Regarding HgN$_{2}$ (Pa$\bar{3}$), its ML-estimated linear thermal expansivity is 19.1 10⁻⁶/K.
Regarding tellurium monoxide (P6$_{3}$/mmc), its ML-estimated linear thermal expansivity is 8.8 10⁻⁶/K.